Surrogate-model predictions

## 4H-SiC in P63mc, Cl atom occupying a C site next to a Co_i interstitial
ML-predicted HSE06 results
pair binding energy (Cl_C(0) + Co_i(0) → Cl_C–Co_i(0)): 1.37 eV

## bixbyite In2O3 in Ia-3, substitutional Y on the In sublattice next to a F atom at an interstitial site
ML-predicted HSE06 results
binding energy (positive if they attract) (Y_In(0) + F_i(+1) → Y_In–F_i(+1)): 0.4 eV